Surrogate-model predictions

ML-estimated DFT (r2SCAN) gives migration of the N(W)–V(W) pair in bcc wolfram in Im-3m, cubic a migration barrier of 1.89 eV. estimated hybrid DFT (HSE06) predicts that the (W(Ge) + V(Ge)) complex in tetragonal germanium oxide (remark: shallow levels aren't counted) has a trap level Et − Ev (1−/2−) of 1.53 eV. ML-predicted DFT (r2SCAN) predicts that Be migration by the vacancy mechanism in HfO2 in Pca21 (polar orthorhombic, on Hf's site, paired with a vacancy of Hf, charge -6) has a migration barrier of 1.89 eV. surrogate hybrid DFT (HSE06) predicts that interstitial Co next to interstitial Mn in 2H-MoS2 in P63/mmc has a complex binding energy (energy released on pairing) for (Co(i)-Mn(i)) (q = +2) from Co(i) (q = +1) + Mn(i) (q = +1) of -0.09 eV.